Estimates for ideal, clean interfaces

Q: What does ML-predicted r2SCAN+rVV10 give for a CaAg(010)/Ag3Sn(001) stack?
A: The work of separation is 1.79 J/m².

Task: estimate the ML-predicted r2SCAN+rVV10 result for a Ti2O3(0001)/GaSe(0001) [P6_3/mmc] stack (remark: this method failed a lab check: work of separation).
Answer: work of separation 0.81 J/m²

Task: estimate the ML-predicted r2SCAN+rVV10 result for a Pt2Te3(0001)/PtGe2(010) stack.
Answer: work of separation 0.77 J/m²

Q: What does ML-predicted r2SCAN+rVV10 give for a MnAs(10-10)/PaAs(100) stack?
A: The work of separation is 1.49 J/m².

Q: What does ML-predicted r2SCAN+rVV10 give for a Sr3SnO(100)/TaN(10-11) [P-62m] stack?
A: The work of separation is 2.03 J/m².

Task: estimate the ML-predicted r2SCAN+rVV10 result for P42/nmc Nb4O5(100) on P6222 NbGe2(10-10).
Answer: work of separation 3.73 J/m²

Q: What does ML-predicted r2SCAN+rVV10 give for a NbAs(001)/Ir3Ge7(110) stack?
A: The work of separation is 3.79 J/m².

Q: What does ML-predicted r2SCAN+rVV10 give for Sr(001) on top of RuO2(100) (rutile type) (remark: this method has passed no lab check, and failed one on pairs that react)?
A: The work of separation is 3.85 J/m².

Task: estimate the ML-predicted r2SCAN+rVV10 result for an YbIn(100)/Pd4S(001) stack.
Answer: work of separation 3.94 J/m²

Q: What does ML-predicted r2SCAN+rVV10 give for a Pt3Si(10-1)/ThTe(110) stack?
A: The work of separation is 3.41 J/m².

Task: estimate the ML-predicted r2SCAN+rVV10 result for Al(111) on top of NbB(111) (CrB type) (remark: this method has passed no lab check, and failed one on pairs that react).
Answer: work of separation 3.26 J/m²

Task: estimate the ML-predicted r2SCAN+rVV10 result for a B6O(0001)/PdF4(010) stack.
Answer: work of separation 6.97 J/m²

Task: estimate the ML-predicted r2SCAN+rVV10 result for an AlTi4N3(0001)/NdCd(111) stack.
Answer: work of separation 2.83 J/m²

Q: What does ML-predicted r2SCAN+rVV10 give for Fm-3m TiC(100) on Pnma ThSe2(100) (remark: this method failed a lab check: work of separation)?
A: The work of separation is 0.43 J/m².

Task: estimate the ML-predicted r2SCAN+rVV10 result for a Pt(110)/SrTa2O6(100) stack (remark: this method failed a lab check: work of separation).
Answer: work of separation 1.49 J/m²

Q: What does ML-predicted r2SCAN+rVV10 give for a Pt2Si3(10-10)/Co2FeAl(110) stack?
A: The work of separation is 3.25 J/m².